# A fitted model's guesses for real and hypothetical materials (not calculations)

ML-r2SCAN predicts that Ti2Au5As2 in P-1 has a plasma frequency of 2.5 eV.
ML-r2SCAN+rVV10 predicts that TiN(001)/PtSi(111) (MnP type) (remark: this method failed a lab check) has a work of separation (WoS) of 1.7 J/m^2.
ML-r2SCAN+rVV10 gives the Lu–Si exchange defect in Lu2Si4O11 in P-1 (charge: 0) an E_f (close antisite pair) of 3.7 eV.
ML-HSE06 gives BeHgSe2(111) in Pna21 (from the bulk band edges) an ionization potential of 6.1 eV.
ML-r2SCAN+rVV10 with HSE06 band edges predicts that an Au(110) contact to ML MoSSe (Se side down) (remark: this method failed a lab check) has a Schottky barrier height for electrons of 0.7 eV.
ML-r2SCAN+U gives Ti8Mg7LiO24 in P1 an estimated band-gap energy of 0.5 eV.
ML-r2SCAN+rVV10 predicts that amorphous In7S31Te62 (remark: a learned potential made the glass) has a formation energy per atom of 0.0 eV atom⁻¹.
ML-r2SCAN+rVV10 gives glassy SiGeCaOx (Si:Ge:Ca = 53:34:13) (remark: a learned potential made the glass) a formation energy per atom of -2.6 eV atom⁻¹.